Estimated by a model fitted to DFT

When cubic NdSe(100)/orthorhombic YF$_{3}$(010) is calculated with estimated r²SCAN+rVV10 (remark: this method failed a lab check: work of separation), the work of separation is 0.66 J m⁻².

When cubic MgPd(100)/hexagonal BeO(11$\bar{2}$0) is calculated with estimated r²SCAN+rVV10 (remark: this method failed a lab check: work of separation), the work of separation is 1.46 J m⁻².

We ran estimated r²SCAN+rVV10 on monoclinic Nb$_{2}$Se(100)/cubic AlP(110) (remark: this method failed a lab check: work of separation) and found that its work of separation is 1.12 J m⁻².

We ran estimated r²SCAN+rVV10 on hexagonal Ti$_{2}$GaC(0001)/rhombohedral BiFeO$_{3}$(11$\bar{2}$0) (remark: this method failed a lab check: work of separation) and found that its work of separation is 4.77 J m⁻².

When cubic SrPd$_{2}$(111)/hexagonal Ta$_{4}$AlC$_{3}$(0001) is calculated with estimated r²SCAN+rVV10, the work of separation is 2.6 J m⁻².

When Mo(110) on Sn-ended CaSnO3(010) (orthorhombic perovskite structure) is calculated with estimated r²SCAN+rVV10 (remark: this method failed a lab check: a work of adhesion's change between two substrates), the work of separation is 3.09 J m⁻².

When tetragonal Gd$_{2}$BiO$_{2}$(001)/cubic ZrRu(111) is calculated with estimated r²SCAN+rVV10, the work of separation is 3.32 J m⁻².

We ran estimated r²SCAN+rVV10 on I4/mcm Ba3SiO5(001) on Fm-3m Cs2PbCl6(100) and found that its work of separation is 0.42 J m⁻².

We ran estimated r²SCAN+rVV10 on W(111) [Im$\bar{3}$m]/rhombohedral Sr$_{2}$NBr(10$\bar{1}$4) (remark: this method failed a lab check: work of separation) and found that its work of separation is 1.93 J m⁻².

We ran estimated r²SCAN+rVV10 on cubic YH$_{2}$(110)/orthorhombic CaTiO$_{3}$(100) (remark: this method failed a lab check: work of separation) and found that its work of separation is 1.86 J m⁻².

When orthorhombic Pb$_{3}$O$_{4}$(110)/trigonal BiPO$_{4}$(0001) is calculated with estimated r²SCAN+rVV10, the work of separation is 0.61 J m⁻².

We ran estimated r²SCAN+rVV10 on Fm-3m LaS(100) on P63/mmc Cr2AlC(10-10) and found that its work of separation is 1.31 J m⁻².

When orthorhombic ZrSi(001)/tetragonal Ca$_{2}$ZnN$_{2}$(110) is calculated with estimated r²SCAN+rVV10 (remark: this method failed a lab check: work of separation), the work of separation is 1.77 J m⁻².

We ran estimated r²SCAN+rVV10 on tetragonal Y$_{2}$BiO$_{2}$(103)/TaN(10$\bar{1}$0) [P$\bar{6}$m2] and found that its work of separation is 1.33 J m⁻².

When cubic Ir(110)/tetragonal Zn$_{3}$P$_{2}$(001) is calculated with estimated r²SCAN+rVV10 (remark: this method failed a lab check: work of separation), the work of separation is 3.45 J m⁻².

When hexagonal Os(0001)/rhombohedral Cr$_{2}$O$_{3}$(0001) is calculated with estimated r²SCAN+rVV10 (remark: this method failed a lab check: work of separation), the work of separation is 2.85 J m⁻².